formula; space group; theory; static relative permittivity
AlInHgSe4; I-4, No. 82; ML-r²SCAN+rVV10 and HSE06; 11.3
NH4Co(HCO2)Br2; C2/c, No. 15; ML-r²SCAN+U+rVV10 and HSE06; 5.87
Na6MnS4; P63mc; ML-r²SCAN and r²SCAN+rVV10; 7.7
Sr3Si4P6; P2_1/m, No. 11; ML-r²SCAN and r²SCAN+rVV10; 15.1
Bi3GaTe7S; P2_1/c, No. 14; ML-DFT (r2SCAN); 47.8
InMg4PSe4; Pmn2_1, No. 31; ML-r²SCAN and r²SCAN+rVV10; 7.6
C19H12INO; P2_1, No. 4; ML-DFT (r2SCAN); 4.14
C9H8Cl2O; P2_1/c, No. 14; ML-DFT (r2SCAN); 3.87
CrZr2NaP2S10; P6_3/mcm, No. 193; ML-r²SCAN+rVV10 and PBEsol+U; 10.6
CrSeI; Cmcm, No. 63; ML-r²SCAN and r²SCAN+rVV10; 10.6
NiSe2O7; P-1, No. 2; ML-hybrid DFT (HSE06); 5.80
Mo6GaZrCsO22; P-3m1, No. 164; ML-DFT (r2SCAN); 8.9
RhZr9O20; I4mm, No. 107; ML-r²SCAN+U and HSE06; 40.2
SmSeO3Cl; Pm, No. 6; ML-DFT (r2SCAN); 8.5
FeCuLa2O6; R3, No. 146; ML-r²SCAN+U, with HSE06's ε∞; 33.7
Ti2MnO5; Cmcm, No. 63; ML-r²SCAN+U and HSE06; 23.1
Mg2Hf5O12; P1; ML-DFT (r2SCAN); 18.8
PbHfSi2O7; C2; ML-DFT (r2SCAN); 22.5
Ba2Bi6O8Se3; P-4m2; ML-DFT (r2SCAN); 61.9
BeP2; I4_1/a, No. 88; ML-r²SCAN and r²SCAN+rVV10; 9.1
Pd6MoIn3Cs9; P23, No. 195; ML-DFT (r2SCAN); 12.7
V2ZrO6Br2; P-3m1, No. 164; ML-r²SCAN and r²SCAN+rVV10; 12.0
Na2GeOSe2; Cm; ML-r²SCANh; 6.8
MoTaLiO6; R3, No. 146; ML-DFT (r2SCAN); 36.2
NiSrBaO3; Imm2, No. 44; ML-DFT (r2SCAN); 15.9
Tl3BSe3; P2_1/m, No. 11; ML-r²SCAN and r²SCAN+rVV10; 25.1
ZnAsN; I2_12_12_1, No. 24; ML-DFT (r2SCAN); 12.0
OsSbTe; P2_1/c, No. 14; ML-r²SCAN and r²SCAN+rVV10; 25.2
C9H9CrNO7; Cc, No. 9; ML-DFT (r2SCAN); 4.53
InV3O9; C2/c; ML-DFT (r2SCAN); 7.8
Sb12SnO20; I23, No. 197; ML-DFT (r2SCAN); 41.0
AlZn2CuS4; I-42m, No. 121; ML-DFT (r2SCAN); 8.3